# Values estimated by a neural network for materials that may not exist (not first-principles results)

ML-r2SCAN+rVV10 with HSE06 band edges run on Pnma GeS(100) on I-42d CuGaSe2(110) finished: valence band offset of the film with respect to the substrate = 0.00 eV